Approximate values: calculated results with some random noise added.

The approximate DFT-r2SCAN result for the mean segregation energy ΔE_seg per point defect of a Σ27(115) grain boundary in Cu with S in hole 1, in a 3-fold cell is about -0.49 eV.
Entry for a Σ = 17 (223) CSL boundary in copper whose large-volume site is occupied by a substitutional sulfur impurity: approximate r²SCAN (VASP, on a learned potential's structure, coarse mesh) mean segregation energy ΔE_seg per point defect = about -0.11 eV.
The approximate HSE06 (Ansatz, on a learned potential's structure, coarse mesh) number for the mean segregation energy ΔE_seg per point defect of a (21-30) grain boundary in Ru, second form, with C in hole 1 is -1.6 eV.
Approximate HSE06 (VASP, on a learned potential's structure, coarse mesh) predicts the mean segregation energy ΔE_seg per point defect for Cu Σ5(310) GB + 3 O_i (sites 1, 2, 3) to be about -1.43 eV.
Within the approximate DFT-r2SCAN approximation, the mean segregation energy ΔE_seg per point defect for the (112̄1) ruthenium grain boundary containing an interstitial oxygen impurity in cavity 2 takes the value -1.12 eV.
For the mean segregation energy ΔE_seg per point defect for the Σ19(331) GB of Ir decorated with O in interstice 1, the approximate r²SCAN (VASP, on a learned potential's structure, cutoff ev: 450, mesh ang: 32) value is about -1.6 eV.
Our approximate LDA (Quantum ESPRESSO, on a learned potential's structure) estimate of the mean segregation energy ΔE_seg per point defect for a Σ = 9 (114) CSL boundary in iridium whose interstitial voids 1 and 3 are occupied by P and H respectively is -1.09 eV.
With exchange and correlation described by approximate DFT-r2SCAN, the mean segregation energy ΔE_seg per point defect for a Σ5(210) grain boundary in Rh with S in hole 1 and F in hole 2 is -1.84 eV.
Modelling a Σ9(114) grain boundary in W, second form, with Cl in hole 2 and Cl for its roomy atom with approximate HSE06 (Ansatz, on a learned potential's structure, mesh ang: 24), one finds that the mean segregation energy ΔE_seg per point defect is about -3.3 eV.
Approximate r²SCAN (VASP, on a learned potential's structure, cutoff ev: 450, mesh ang: 32) predicts the mean segregation energy ΔE_seg per point defect for a Σ3(112) twin boundary in Cu with S occupying interstitial position 1 to be -0.16 eV.
